# Properties predicted by machine learning for known or invented materials (not calculations)

[ML-DFT-HSE06] GdYO3 [Pnma]: site magnetic moment (max.) = 6.9 μ_B
[ML-r2SCAN+rVV10] Co2AgSiO4 [I-42m]: site magnetic moment (max.) = 2.44 μ_B
[ML-DFT-PBEsol] Ni3Co [P63/mmc]: site magnetic moment (max.) = 1.75 μ_B
[ML-r2SCAN+U+rVV10] LiTiV2O6 [Pna21]: site magnetic moment (max.) = 1.37 μ_B
[ML-r2SCANh] Zn15NiO16 [Cm]: site magnetic moment (max.) = 1.76 μ_B
[ML-r2SCAN+U] WCu3O6 [Pa-3]: site magnetic moment (max.) = 0.69 μ_B
[ML-r2SCAN+rVV10] YbCrAsF [P21/m]: site magnetic moment (max.) = 3.32 μ_B
[ML-r2SCAN+U] Mn2CoZn2NaO8 [C2221]: site magnetic moment (max.) = 2.64 μ_B